A fitted model's guesses (not calculations).

ML-r²SCAN run on orthorhombic Ca5 Mg1 Zn6 (Immm) finished: plasma frequency ωp = 5.12 eV
ML-DD-RSH-CAM with spin-orbit coupling run on monoclinic Ba1 Bi2 O4 (C2/m) finished: estimated VBM–CBM gap = 4.62 eV
ML-r²SCAN run on rhombohedral Al3 Ni2 (0001) (R-3m) finished: specific surface energy = 1.70 J/m2
ML-r²SCAN+rVV10 run on orthorhombic Cd1 Hg1 Se1 Te1 (I2₁2₁2₁), temperature: 300 finished: average lattice thermal conductivity κL at room temperature without isotope scattering (Boltzmann transport equation, r2SCAN) = 0.57 W/(m·K)
ML-r²SCAN+rVV10 run on 1L-Bi₂Se₃/MoSi₂ (110) interface finished: work per unit area to rigidly separate the interface = 1.21 J/m2
ML-r²SCAN+rVV10 run on orthorhombic Al1 Ba3 Cl1 S4 (Pnma) finished: hole effective mass mp* = 1.85 m₀
ML-r²SCAN run on a-HfO₂–crystalline Al₃Ta interface (remark: a learned potential made the glass; this method failed a lab check) finished: effective workfunction Φ_eff = 3.63 eV
ML-r²SCAN+rVV10 with HSE06 band edges run on Fm-3m Ag(111) on R-3m Sb2Te3(0001) (remark: this method failed a lab check) finished: φBn = -0.35 eV
ML-r²SCAN+rVV10 run on SnO₂–GeO₂–La₂O₃ glass (55.7 mol% SnO₂, 35 mol% GeO₂, 9.3 mol% La₂O₃) (remark: a learned potential made the glass) finished: mass density (ρ) = 5.86 g/cc
ML-evGW0 run on hexagonal Ge2 K3 Lu1 O7 (P6₃/mmc) finished: estimated VBM–CBM gap = 6.41 eV
ML-r²SCAN run on orthorhombic Na2 O7 Os2 (Imma) finished: estimated VBM–CBM gap = 0.00 eV
ML-r²SCAN+rVV10 run on Hg10Ge5C6F6 (C2), (001) surface finished: specific surface energy = 0.31 J/m2